Properties predicted by machine learning for materials that may not exist:

ML-r2SCAN meta-GGA gives Sc2AlB (I41md) a mass density of 3.1 g/cm^3.

ML-r2SCAN with HSE06 band edges gives Sr vacancy in Sr2Zr3O8 (C2/m) (in the growth that favours it most) (remark: further charges may be stable) a formation energy at the VBM for charge state +1 of 3.6 eV.